Machine-learning estimates, not calculations

P6₃/mmc Ti (10-11) deposited on Cmcm Fe₃Al₂Si₄ (010) was studied in ML-predicted r²SCAN+rVV10, where its work of separation equals 4.07 J/m².
P6₃/mmc Ti₂AlC (0001) deposited on I-42m Cu₂ZnGeSe₄ (103) was studied in ML-predicted r²SCAN+rVV10 (remark: this method failed a lab check: work of separation), where its work of separation equals 3.36 J/m².
Ir (111) on InTaO₄ (010) was studied in ML-predicted r²SCAN+rVV10 (remark: this method failed a lab check: a work of adhesion's change between two substrates), where its work of separation equals 1.6 J/m².
P-31m Ta₂N (0001) deposited on P6₃/mmc Re (10-10) was studied in ML-predicted r²SCAN+rVV10, where its work of separation equals 6.53 J/m².
Within ML-predicted r²SCAN+rVV10, Pnma Ir₃Si₄ (100) deposited on P6₃/mmc Ti (10-11) is found to have a work of separation of 4.48 J/m².
Fm-3m CoSi2(111) on P-3m1 CaMg2As2(0001) was studied in ML-predicted r²SCAN+rVV10 (remark: this method failed a lab check: work of separation), where its work of separation equals 1.35 J/m².
Fd-3m LuIr₂ (100) deposited on I4/mmm TiAl₃ (112) was studied in ML-predicted r²SCAN+rVV10, where its work of separation equals 4.17 J/m².
Within ML-predicted r²SCAN+rVV10, Li(110) on Sc-ended ScB2(0001) (aluminium diboride structure) (remark: this method has passed no lab check, and failed one on pairs that react) is found to have a work of separation of 1.61 J/m².
Within ML-predicted r²SCAN+rVV10, P-3m1 CaCd₂P₂ (0001) deposited on P2₁/c TaON (100) is found to have a work of separation of 0.72 J/m².
Pm-3n Nb3Sn(110) on C2/c Cu6Sn5(001) was studied in ML-predicted r²SCAN+rVV10, where its work of separation equals 3.68 J/m².
P6₃/mmc Be (0001) deposited on R-3 ZnPtF₆ (01-12) was studied in ML-predicted r²SCAN+rVV10 (remark: this method failed a lab check: work of separation), where its work of separation equals 1.53 J/m².
Within ML-predicted r²SCAN+rVV10, Fd-3m YNi2(100) on I41/amd MoB(001) is found to have a work of separation of 4.07 J/m².
Within ML-predicted r²SCAN+rVV10, Im-3m Ta (110) deposited on Pnma LaGaO₃ (100) (remark: this method failed a lab check: work of separation) is found to have a work of separation of 2.89 J/m².
Within ML-predicted r²SCAN+rVV10, F-43m ZnS (111)A deposited on R-3m Bi₂Te₂Se (0001) is found to have a work of separation of 0.24 J/m².
Within ML-predicted r²SCAN+rVV10, Pm-3m SmRh (111) deposited on P-6m2 MoC (11-20) is found to have a work of separation of 3.75 J/m².
Within ML-predicted r²SCAN+rVV10, Im-3m Nb (110) deposited on P6/mmm SrPd₅ (11-21) is found to have a work of separation of 3.97 J/m².
Within ML-predicted r²SCAN+rVV10, Im-3m Li (100) deposited on P6₃/mmc Ti (10-11) is found to have a work of separation of 1.76 J/m².
Within ML-predicted r²SCAN+rVV10, Pm-3m ThRh₃ (111) deposited on Pnma ScAlO₃ (110) (remark: this method failed a lab check: work of separation) is found to have a work of separation of 1.63 J/m².
Within ML-predicted r²SCAN+rVV10, Cmcm HfGe₂ (001) deposited on P-3m1 Sm₂O₂S (01-11) (remark: this method failed a lab check: work of separation) is found to have a work of separation of 1.4 J/m².
P6/mmm ZrB₂ (0001) deposited on Fm-3m Ir (110) was studied in ML-predicted r²SCAN+rVV10, where its work of separation equals 6.51 J/m².
Pnma YScO₃ (100) deposited on I4₁/a SrMoO₄ (001) was studied in ML-predicted r²SCAN+rVV10, where its work of separation equals 1.2 J/m².
Within ML-predicted r²SCAN+rVV10, Pm-3m YAg (110) deposited on P6₃mc GaN (11-20) (remark: this method failed a lab check: work of separation) is found to have a work of separation of 2.12 J/m².
Within ML-predicted r²SCAN+rVV10, P-3m1 Ta₂C (0001) deposited on Cmcm TiSi₂ (010) is found to have a work of separation of 4.67 J/m².
P4/nmm BaZrN2(001) on P4/nmm TmOI(001) was studied in ML-predicted r²SCAN+rVV10, where its work of separation equals 0.41 J/m².